Estimated by a model fitted to DFT

{"compound": "Pm-3m Ti3AlC(100) on Fm-3m ScAs(100)", "method": "surrogate r2SCAN+rVV10", "work of separation per unit area [J m-2]": 2.05}